Values estimated by a neural network for real and hypothetical materials (not calculations):

Crystal  Space group  Method  Resistivity times mean free path [×10⁻¹⁶ Ω m²]
Ca₂ZrSb₄Ga₃  P4̄m2, No. 115  ML-r2SCAN meta-GGA  30.4
Hf2Rh5Sb  Pbam  ML-r2SCAN meta-GGA  218
CaSbZnAl  F4̄3m, No. 216  ML-r2SCAN meta-GGA  25.1
PdInSn  F4̄3m, No. 216  ML-r2SCAN meta-GGA  11.5
La₁₂Mg₄Zn₂GaSn₂  Pmmn, No. 59  ML-r2SCAN meta-GGA  39.0
FeCoAs₄  Amm2, No. 38  ML-r2SCAN meta-GGA  49.9
BaLa₂YRu  P4/mmm, No. 123  ML-r2SCAN meta-GGA  24.3
Ba2ScTiNi2Au2  Pmmn  ML-r2SCAN meta-GGA  22.6
LaAl₂  P6/mmm, No. 191  ML-r2SCAN meta-GGA  18.3
TaTi₅MoW  R3̄m, No. 166  ML-r2SCAN meta-GGA  12.7
Ti₆Ni₇  I4/mmm, No. 139  ML-r2SCAN meta-GGA  18.0
La₇ZrCo₅Rh₇  Pmn2₁, No. 31  ML-r2SCAN meta-GGA  38.8